Surrogate-model predictions for known or invented materials (not simulated directly):

Calculations on NaAuThSe3 (#63) with ML-r2SCAN and r2SCAN+rVV10 yield an ε_ion of 10.1. With ML-r²SCAN, we obtain for Ag4ZnSn (#123) a cell volume per atom of 18.1 Å3/atom. Calculations on Ti4C3N (#166) with ML-r²SCAN yield a R at λ = 450 nm of 45.5 %. With ML-r²SCAN, we obtain for Eu5P3H (#97) a compressional wave velocity of 3.69 km/s. With ML-r²SCAN, we obtain for BaSn2Al4 (#65) a 700–1350 nm absorption cross section per volume of a sphere in water in the small-particle limit of 3.24 μm²/μm³. With ML-r2SCAN and HSE06, we obtain for Ra3Sc2O5F2 (#139) a combined IR intensity of all vibrational modes of 9192 km/mol. Calculations on ZrTa2In (#63) with ML-r²SCAN yield a mean sound speed of 2.24 km/s. With ML-r2SCAN+rVV10, we obtain for CaSnF6 (11-20) (R-3) on top of MoS2 (0001) (R3m) an interface dipole of 0.01 eV. With ML-r2SCAN shifted to the HSE06 gap, we obtain for YBiS3 (#62) an optical anisotropy Δn (589 nm) of 0.163. With ML-r2SCAN with HSE06 band edges, we obtain for a substitutional titanium impurity at the niobium site (Ti_Nb) in Nb2MoO8 (#1) (remark: further charges may be stable) a transition level ε(0/−) measured down from the CBM of 2.19 eV. With ML-r²SCAN, we obtain for CuHgIn4Se8 (#160) a root mean square (RMS) electron velocity on the Fermi surface of 2.26 ×10⁵ m/s. Calculations on Mn6AuSi2 (#164) with ML-r²SCAN yield a net spin moment of 0.001 μB per atom.